Estimates for ideal, clean interfaces

formula & theory & remark & work of separation [J/m²] \\
\hline
fcc Pd(111) grown on orthorhombic BaGeO3(001) & ML-r2SCAN+rVV10 & this method failed a lab check: work of separation & 0.95 \\
Cu3Au(111) on baddeleyite-structured HfO2(001) & ML-r2SCAN+rVV10 & this method failed a lab check: a work of adhesion's change between two substrates & 0.91 \\